# Surrogate-model predictions for possibly hypothetical materials

With ML-DFT-HSE06, we obtain for Rb3Y2Br9 (Fd-3) a predicted band gap E_g of 5.10 eV.
With ML-r2SCAN+rVV10, we obtain for PbSn2Te3 (Cmc21) an effective mass of a hole (m*_h) of 0.33 m_0.
With ML-DFT-r2SCAN, we obtain for K2LiFeF6 (I-42m, No. 121) a ΔH_f of -2.98 eV per atom.
Calculations on the N_Al + Al_N antisite pair in V6NAl2 (C2/m, No. 12) (charge: 0) with ML-DFT-r2SCAN yield a formation energy of a pair of neighbouring anti-site defects of 4.56 eV.
Calculations on the (0001) surface of Na2Dy8Ge6O24(O2) (P-3, No. 147) with ML-DFT-r2SCAN (remark: 4f levels left out) yield an E_vac − E_VBM of 5.99 eV.
Calculations on Zr4Ag2Pb5 (P2/m, No. 10) with ML-DFT-r2SCAN yield a Drude plasma frequency of 2.68 eV.
With ML-r2SCAN+rVV10, we obtain for Cs3Nb3MoTe8 (P63/mmc) (temperature: 300) a direction-averaged phonon thermal conductivity of the isotopically pure crystal at 300 K from the Boltzmann transport equation with r2SCAN of 1.73 W/m·K.
Calculations on amorphous Sn77As23 oxide with ML-r2SCAN with HSE06's shift (remark: a learned potential made the glass; this method failed a lab check) yield a predicted optical gap E_opt from Tauc extrapolation of 2.47 eV.